Surrogate-model predictions for real and hypothetical materials.

Task: estimate the ML-r2SCAN shifted to the HSE06 gap result for monoclinic Na2Y2Al2WO10 in P2_1/c.
Answer: constringence 32.7

Q: What does ML-r2SCAN+rVV10 shifted to the HSE06 gap give for triclinic C18H24CuN6O6 in P-1?
A: The constringence is 35.7.

Q: What does ML-r2SCAN shifted to the HSE06 gap give for trigonal Na2OsCdH6 in P-3m1?
A: The constringence is 18.8.

Q: What does ML-r2SCAN+rVV10 shifted to the HSE06 gap give for Ge7H10AgClV2O4 in P-1?
A: The constringence is 10.5.

Q: What does ML-r2SCAN shifted to the HSE06 gap give for tetragonal NpPS4 in I4_1/acd?
A: The constringence is 14.9.

Task: estimate the ML-r2SCAN shifted to the HSE06 gap result for Sr2NdTaO6 in P21/c.
Answer: constringence 36.9

Task: estimate the ML-r2SCAN+rVV10 shifted to the HSE06 gap result for orthorhombic Na6Sr9Au4BrCl27 in Pca2_1.
Answer: constringence 32.5

Task: estimate the ML-r2SCAN+rVV10 shifted to the HSE06 gap result for monoclinic C7H17NaO10 in P2_1.
Answer: constringence 73

Q: What does ML-r2SCAN+U shifted to the HSE06 gap give for triclinic MnTa2F12 in P-1?
A: The constringence is 57.3.

Q: What does ML-r2SCAN+U shifted to the HSE06 gap give for orthorhombic Nd2MgO4 in Cmce?
A: The constringence is 39.3.

Task: estimate the ML-r2SCAN+U shifted to the HSE06 gap result for monoclinic SrCrP2O7 in P2_1/c.
Answer: constringence 74

Q: What does ML-r2SCAN shifted to the HSE06 gap give for SrSe(FO4)2 in C2/m?
A: The constringence is 49.9.

Task: estimate the ML-r2SCAN+rVV10 shifted to the HSE06 gap result for monoclinic Bi2(SeO3)3 in P2_1/c.
Answer: constringence 26.8

Task: estimate the ML-r2SCAN+U shifted to the HSE06 gap result for triclinic NiNb2Te2O10 in P-1.
Answer: constringence 22.2

Task: estimate the ML-r2SCAN+rVV10 shifted to the HSE06 gap result for monoclinic Zn10CuMoH10N12 in P2_1/c.
Answer: constringence 13.8

Task: estimate the ML-r2SCAN shifted to the HSE06 gap result for monoclinic KRb2PaO4 in C2/m.
Answer: constringence 38.2

Task: estimate the ML-r2SCAN+rVV10 shifted to the HSE06 gap result for monoclinic PbUTe2O8 in P2_1/c.
Answer: constringence 24.0

Task: estimate the ML-r2SCAN shifted to the HSE06 gap result for monoclinic NpO(SO4) in C2/c.
Answer: constringence 22.5

Q: What does ML-r2SCAN shifted to the HSE06 gap give for orthorhombic Ag2Si3O7 in Cmc2_1?
A: The constringence is 45.1.

Task: estimate the ML-r2SCAN shifted to the HSE06 gap result for monoclinic KTl2SbW2O12 in Cc.
Answer: constringence 18.2

Q: What does ML-r2SCAN+rVV10 shifted to the HSE06 gap give for FrBaTaSe4 in P21/m?
A: The constringence is 9.8.

Task: estimate the ML-r2SCAN shifted to the HSE06 gap result for monoclinic Ta9O21(AsO4) in C2.
Answer: constringence 28.9

Task: estimate the ML-r2SCAN shifted to the HSE06 gap result for monoclinic CaSrGeO4 in P2_1/m.
Answer: constringence 49.8

Task: estimate the ML-r2SCAN+rVV10 shifted to the HSE06 gap result for Rb2LaGaCl6 in R-3.
Answer: constringence 27.4

Task: estimate the ML-r2SCAN+rVV10 shifted to the HSE06 gap result for monoclinic P3H6Te4 in P2_1/c.
Answer: constringence 5.80

Task: estimate the ML-r2SCAN shifted to the HSE06 gap result for monoclinic BiNbO4 in C2/c.
Answer: constringence 19.8

Q: What does ML-r2SCAN shifted to the HSE06 gap give for orthorhombic MgSO3 in Pnma?
A: The constringence is 54.8.

Task: estimate the ML-r2SCAN+rVV10 shifted to the HSE06 gap result for tetragonal ZnAl2SiN4 in I-42m.
Answer: constringence 41.6

Q: What does ML-r2SCAN shifted to the HSE06 gap give for trigonal Sr7CaV4SiO20 in P3m1?
A: The constringence is 29.9.

Task: estimate the ML-r2SCAN+U shifted to the HSE06 gap result for orthorhombic Ba2Sr4ScCo3O12 in Cmc2_1.
Answer: constringence 14.9

Task: estimate the ML-r2SCAN shifted to the HSE06 gap result for monoclinic Sr3BeZnBi2O8 in Cc.
Answer: constringence 17.3

Task: estimate the ML-r2SCAN+rVV10 shifted to the HSE06 gap result for triclinic Ge7H8SiCl4O3 in P-1.
Answer: constringence 16.0